Note: every value here is a machine-learned estimate of the named method's result; none was calculated or measured. Some random noise has been added.

The ML-predicted HSE06 functional places the defect-defect binding energy for a pair of adjacent defects in 1L-WS$_{2}$ comprising P occupying one S site and a single Pd atom replacing W (remark: all defects neutral) at 1.3 eV.
Going by ML-predicted HSE06, the E_bind for neutral defects (positive if bound) for a carbon dopant on an oxygen site adjacent to the iron interstitial in zircon-type ZrSiO4 should be 4.90 eV.
Within ML-predicted HSE06, the binding energy (positive if they attract) (between neutral defects) for Cd on Zn's site next to P on S's site in zinc-blende ZnS (F-43m) comes to 0.83 eV.
For Se on F's site next to interstitial O in CaF2 (Fm-3m), we find the ML-predicted HSE06 pairing energy (energy released on pairing) for neutral defects to be 2.9 eV.
For P on Si's site next to Sc on Si's site in beta-Si3N4 (P63/m), ML-predicted HSE06 gives the binding energy (positive if they attract) (between neutral defects) as 5.10 eV.
The ML-predicted HSE06 prediction for the complex binding energy (neutral defects, energy cost of separating the pair) of As on N's site next to interstitial Ta in beta-Si3N4 (P63/m) is 0.33 eV.
For the binding energy (positive means attraction) for neutral defects of a pair made of silicon replacing oxygen and a silver interstitial defect in rutile germanium dioxide, ML-predicted HSE06 yields about 3.1 eV.
The ML-predicted HSE06 number for the binding energy (positive if they attract) (between neutral defects) of the zinc–chlorine complex (Zn<sub>Ga</sub>–Cl<sub>O</sub>) in monoclinic gallium(III) oxide is about 4.2 eV.
[ML-predicted HSE06] The pair binding energy for neutral pair from neutral constituents (> 0 is attractive) for a pair made of a S substitutional on As and interstitial Al in cubic GaAs is 0.4 eV.
In the ML-predicted HSE06 description of the complex formed by interstitial vanadium and interstitial vanadium in cuprous oxide (Pn-3m), the binding energy (positive if they attract) (between neutral defects) is about 0.5 eV.
The table lists the ML-predicted HSE06 pairing energy (isolated neutral defects minus neutral pair, positive if bound) for a complex of an adsorbed Au atom and one Te atom in place of a host S atom at nearest-neighbour separation in 1L-WS$_{2}$ as about -0.1 eV.
The value we adopt for the ML-predicted HSE06 binding energy of the complex (> 0 is attractive) for neutral pair from neutral constituents of the hydrogen–manganese complex (HSb–MnGa) in zinc-blende gallium(III) antimonide is 1.2 eV.
The binding energy (positive if they attract) (between neutral defects) for As on O's site next to Bi on Si's site in Si2N2O (Cmc21), according to ML-predicted HSE06, is 4.97 eV.
The ML-predicted HSE06 functional places the pairing energy for neutral pair from neutral constituents (isolated defects minus complex) for B on Zn's site next to Fe on Ga's site in InGaZnO4 (P2/m, an ordered alloy) at 0.4 eV.
Based on ML-predicted HSE06, the binding energy (positive if they attract) (between neutral defects) for a H interstitial defect adjacent to an As-for-Zn substitution in zinc-blende ZnSe is estimated at 2.4 eV.
At the ML-predicted HSE06 level, the defect binding energy (pair and separate parts all uncharged, positive means bound) for a single Ni adatom and the Sr-on-Mo substitution side by side in 1L-MoSe$_{2}$ is 2.19 eV.
The ML-predicted HSE06 binding energy (positive if they attract) (between neutral defects) for Co_Zr-B_Hf in ZrHfO₄ (Pc, chemically ordered alloy) is about 1.0 eV.
We report the ML-predicted HSE06 Eb (energy cost of separating the pair) for neutral pair from neutral constituents for As incorporated on the Zn sublattice next to Si incorporated on the Se sublattice (As(Zn)–Si(Se)) in zinc selenide (ZnSe) as 3.5 eV.
